Machine-learning estimates, not calculations

Formula & Space group & Case & Method & Result \\
\hline
β-Ga$_{2}$O$_{3}$ & - & Ta substituting for Ga next to an O interstitial & estimated DFT-HSE06 & binding energy for Ta$_\text{Ga}^{••}$ + O$_\text{i}$′′ → (Ta$_\text{Ga}$-O$_\text{i}$)$^{×}$ (positive means attraction) 2.87 eV \\
α-quartz SiO$_{2}$ & No. 154 & Lu substituting for Si next to a K interstitial & estimated DFT-HSE06 & binding energy for Lu$_\text{Si}^{×}$ + K$_\text{i}^{•}$ → (Lu$_\text{Si}$-K$_\text{i}$)$^{•}$ (positive means attraction) 0.75 eV \\